Machine-learning estimates, not calculations

We ran estimated r2SCAN+rVV10 on TiB(101)/Mg3Sb2(0001) (remark: this method failed a lab check: work of separation) and found that its work of separation is 2.47 J/m².

When Hf2Si(101)/SrZn2As2(10-11) is calculated with estimated r2SCAN+rVV10 (remark: this method failed a lab check: work of separation), the work of separation is 1.6 J/m².

We ran estimated r2SCAN+rVV10 on C2/m CoGe(110) on P-62m Pt2Ge(10-10) and found that its work of separation is 3.21 J/m².

We ran estimated r2SCAN+rVV10 on R-3m B(10-11) on Fd-3m C(100) and found that its work of separation is 6.41 J/m².

When HoTl(100)/GaAs(100) is calculated with estimated r2SCAN+rVV10 (remark: this method failed a lab check: work of separation), the work of separation is 2.97 J/m².

When Nb2GaC(0001)/MnIr(110) is calculated with estimated r2SCAN+rVV10, the work of separation is 5.22 J/m².

When Mg(0001)/Ag3Sn(100) is calculated with estimated r2SCAN+rVV10, the work of separation is 1.51 J/m².

When BaNb4O6(001)/Ta2Si(101) is calculated with estimated r2SCAN+rVV10, the work of separation is 1.87 J/m².

We ran estimated r2SCAN+rVV10 on Cu2SnTe3(010)/TiNiSn(110) (remark: this method failed a lab check: work of separation) and found that its work of separation is 2.32 J/m².

When tetragonal YSi2(001)/ZnCr2O4(110) is calculated with estimated r2SCAN+rVV10 (remark: this method failed a lab check: work of separation), the work of separation is 1.73 J/m².

We ran estimated r2SCAN+rVV10 on DyH2(111)/Sr2Ru3O10(100) and found that its work of separation is 3.21 J/m².

We ran estimated r2SCAN+rVV10 on Ir(001) deposited on B-ended ReB2(0001) (remark: this method has passed no lab check, and failed one on pairs that react) and found that its work of separation is 4.45 J/m².

When hexagonal NbN(10-12)/VB2(10-12) is calculated with estimated r2SCAN+rVV10, the work of separation is 6.8 J/m².

When P4/nmm PaAs2(001) on Pnma ThS2(100) is calculated with estimated r2SCAN+rVV10 (remark: this method failed a lab check: work of separation), the work of separation is 1.05 J/m².

We ran estimated r2SCAN+rVV10 on Os(0001) deposited on Re-ended ReB2(0001) (remark: this method has passed no lab check, and failed one on pairs that react) and found that its work of separation is 6.7 J/m².

When Co2FeSi(110)/CuGaSe2(101) is calculated with estimated r2SCAN+rVV10 (remark: this method failed a lab check: work of separation), the work of separation is 1.62 J/m².

We ran estimated r2SCAN+rVV10 on Ag(100)/Gd2BiO2(101) and found that its work of separation is 1.09 J/m².

When HoS(100)/ZrH2(101) is calculated with estimated r2SCAN+rVV10, the work of separation is 1.31 J/m².

We ran estimated r2SCAN+rVV10 on CuSbS2(001)/NaHF2(11-20) and found that its work of separation is 0.26 J/m².

We ran estimated r2SCAN+rVV10 on HfW2(111)/LaCd(100) and found that its work of separation is 3.08 J/m².

We ran estimated r2SCAN+rVV10 on P21/m MoTe2(001) on P-1 Fe3Al2Si3(001) (remark: this method failed a lab check: work of separation) and found that its work of separation is 1.18 J/m².

When TiAl3(001)/BaPd(010) is calculated with estimated r2SCAN+rVV10, the work of separation is 1.34 J/m².

When 1T'-MoTe2(001)/Zr2N2S(0001) is calculated with estimated r2SCAN+rVV10 (remark: this method failed a lab check: work of separation), the work of separation is 0.62 J/m².

When Pmmn TaNi3(001) on Fm-3m Co2FeAl(111) is calculated with estimated r2SCAN+rVV10, the work of separation is 3.9 J/m².

We ran estimated r2SCAN+rVV10 on ThP(100)/NdB6(111) and found that its work of separation is 1.42 J/m².

When TiW(110) [bcc (110)]/ZrW2(110) is calculated with estimated r2SCAN+rVV10, the work of separation is 4.85 J/m².

We ran estimated r2SCAN+rVV10 on CaTiO3(010)/cubic LaAlO3(110) and found that its work of separation is 1.99 J/m².

We ran estimated r2SCAN+rVV10 on Pt3Sn(111) deposited on Y2Si2O7(111) (remark: this method failed a lab check: a work of adhesion's change between two substrates) and found that its work of separation is 0.86 J/m².

When tetragonal GeO2(100)/K2S(110) is calculated with estimated r2SCAN+rVV10, the work of separation is 0.56 J/m².

We ran estimated r2SCAN+rVV10 on CuBS2(101)/BaAu2O4(101) and found that its work of separation is 0.78 J/m².

When MgI2(01-11)/NaHoS2(10-14) is calculated with estimated r2SCAN+rVV10, the work of separation is 0.43 J/m².

When P63/mmc Re(0001) on I4/mcm Co2B(101) is calculated with estimated r2SCAN+rVV10, the work of separation is 5.2 J/m².